Machine-learning estimates, not calculations

According to estimated HSE06, Zn on Si's site next to a vacancy of Si in HfSiO4 [I41/amd] (remark: shallow levels aren't counted) has a (-1/0) defect level above the top of the valence band of 1.73 eV.
According to estimated HSE06, an Au–K defect pair ($\mathrm{Au_{Si}}$–$\mathrm{K_{i}}$) in zincblende SiGe (ordered mixed crystal) (remark: shallow levels aren't counted) has a (0/+1) defect level above the top of the valence band of 0.06 eV.
At the surrogate HSE06 level, a vacancy–Li defect pair ($\mathrm{V_{In}}$–$\mathrm{Li_{i}}$) in cubic indium oxide (remark: shallow levels aren't counted) shows a (+1/+2) defect level above the top of the valence band of 0.44 eV.
At the ML-estimated HSE06 level, N on O's site next to interstitial Na in tetragonal SrTiO3 [I4/mcm] (remark: shallow levels aren't counted) shows a (0/+3) defect level above the top of the valence band of 1.55 eV.
According to ML-HSE06, a Lu–Ti defect pair ($\mathrm{Lu_{Hf}}$–$\mathrm{Ti_{Hf}}$) in polar orthorhombic hafnium oxide [Pca2$_{1}$, orthorhombic] (remark: shallow levels aren't counted) has a (-1/0) defect level above the top of the valence band of 0.7 eV.
At the surrogate HSE06 level, a Mn–vacancy defect pair ($\mathrm{Mn_{Zr}}$–$\mathrm{V_{Si}}$) in tetragonal zirconium silicate [I4$_{1}$/amd, tetragonal] (remark: shallow levels aren't counted) shows a (-2/-1) defect level above the top of the valence band of 2.92 eV.
According to ML-estimated HSE06, a Se–Zn defect pair ($\mathrm{Se_{C}}$–$\mathrm{Zn_{C}}$) in 3C-silicon carbide [F$\bar{4}$3m, cubic] (remark: shallow levels aren't counted) has a (+1/+2) defect level above the top of the valence band of 0.44 eV.
At the ML-estimated HSE06 level, an In–N defect pair ($\mathrm{In_{Hf}}$–$\mathrm{N_{O}}$) in monoclinic HZO [Pc, monoclinic] (ordered mixed crystal) (remark: shallow levels aren't counted) shows a (-2/0) defect level above the top of the valence band of 2.18 eV.